ML-r²SCAN predicts that Mg4RuAg (space group P4/mmm) has a mean interband ε2 from 800 to 2500 nm of 26.6.
ML-r2SCAN+rVV10 predicts that Be₂TaSe₄ (space group No. 111) has a mean interband ε2 from 800 to 2500 nm of 1.5.